Estimates, from a fitted model

ML-estimated bulk modulus [gigapascals]:
SbSe = 40
V3H30N7O12 = 24
Mn0.89Ni1.84Pt0.16 = 160
NiHf2Se4 = 74
Al2B12MoC3 = 210
Ni5Cl2O4 = 80
Co4SbPt3Rh10 = 230
Zr2Fe3Br9O31 = 40
Al0.92Ga0.08Ru (Pm-3m) = 210
Ca0.91Fe0.09O = 120
VGa3S7 = 32
Sb3Te3I = 27
Cr3Si2 = 170
ZnSnCl6 = 15
Pb0.36Sn0.64 = 45
Eu3TeSe6 = 50